These calculated values have been blurred a little, so none is exact

bixbyite In2O3 (Ia-3), N occupying one O site next to a single F interstitial
functional: approximate HSE06
remark: N_O–F_i(0) can rearrange into a lower defect; the host may rearrange around N_O–F_i(0); N_O–F_i can rearrange into a lower defect
transition level for 0/-1 relative to the VBM: 2.36 eV

beta-Si3N4 (P63/m), C on N's site next to Hf on Si's site
functional: approximate HSE06
0/-1 level, VBM-referenced: 1.89 eV

cubic GaAs, Si on As's site next to a vacancy of As
functional: approximate HSE06
0/-2 level, VBM-referenced: 0.75 eV

wurtzite AlN (P63mc), B_Al-Si_Al pair
functional: approximate HSE06
0/-1 level relative to the VBM: 5.25 eV

rhombohedral LaAlO3 (R-3c), empty La lattice site and Si substituting for Al side by side
functional: approximate HSE06
ε(-1/-2) above the valence band maximum: 0.72 eV

monoclinic ZrO2, F_O-Nb_Zr pair
functional: approximate HSE06
E(+1/0) − E_VBM: 4.1 eV

α-quartz SiO2, C_O-S_O complex
functional: approximate HSE06
remark: C_O–S_O(-1) has rearranged away from the named sites; C_O–S_O(-2) has rearranged away from the named sites
location of ε(-1/-2) above the valence band edge: 5.11 eV

germanium, substitutional aluminum on the germanium sublattice beside substitutional aluminum on the germanium sublattice
functional: approximate HSE06
remark: Al_Ge–Al_Ge(0) may not be converged
energy of the 0/-1 transition above the valence band top: 0.63 eV

4H-SiC, complex of a single C interstitial and a single H interstitial at nearest-neighbour separation
functional: approximate HSE06
transition level above valence band (0/-1): 2.4 eV

theta-Al2O3 (C2/m), Hf replacing an Al atom paired with a H atom at an interstitial site
functional: approximate HSE06
energy of the +2/0 transition above the valence band top: 3.35 eV

silicon, complex of substitutional Sb on the Si sublattice and the Si vacancy
functional: approximate HSE06
0/-1 level relative to the VBM: 1.01 eV

Hf0.5Zr0.5O2 in hafnia's polar orthorhombic form, with Hf and Zr in alternate (001) planes, La atom occupying a Hf site beside Ga in place of one Hf atom
functional: approximate HSE06
remark: the host may rearrange around Ga_Hf–La_Hf(+1); a lower state of Ga_Hf–La_Hf(+1) may be missing; the host may rearrange around Ga_Hf–La_Hf(0)
+1/0 level relative to the VBM: 0.8 eV

Cu2O (Pn-3m), substitutional Na on the Cu sublattice paired with interstitial H
functional: approximate HSE06
transition level above valence band (+1/0): 1.01 eV

crystalline InGaZnO4, with Ga and Zn ordered in rows, vacant zinc site beside a tin atom occupying an indium site
functional: approximate HSE06
remark: the host may rearrange around Sn_In–v_Zn(+1); Sn_In–v_Zn can rearrange into a lower defect
+1/-1 level relative to the VBM: 1.38 eV

diamond, S on C's site
functional: approximate HSE06
transition level for +1/0 relative to the VBM: 3.84 eV

monoclinic HfO2 (P21/c), Cu_i defect immediately neighbouring the Al_Hf substitutional defect
functional: approximate HSE06
location of ε(+3/+2) above the valence band edge: 0.27 eV